Sr4NiO5(130) in Immm, from the bulk band edges by ML-r2SCAN+U → ionization potential 3.43 eV
K3Bi3PuS8(0001) in R-3m, from the bulk band edges by ML-DFT-HSE06 → ionization potential 3.25 eV
As2OSe2(010) in Cmc21, from the bulk band edges by ML-DFT-r2SCAN → ionization potential 5.34 eV
BaY2O6(110) in Fddd, from the bulk band edges by ML-DFT-r2SCAN → ionization potential 4.67 eV